Pb2SrO5 [Cmcm] was studied in ML-r2SCAN, where its Tr(κ_L)/3 of the isotopically pure material at room temperature (BTE, r2SCAN functional) equals 2.49 W/m-K. Within ML-r2SCAN, CdZnSeS [P3m1] (at 300 K) is found to have an isotopically pure κ_ph of 8.8 W/m-K.